{"compound": "C14H15BrO", "space_group": "No. 4", "method": "ML-r²SCAN+rVV10 shifted to the HSE06 gap", "ideal solar cell efficiency for a 0.5 μm thick absorber with direct absorption only [%]": 0.1}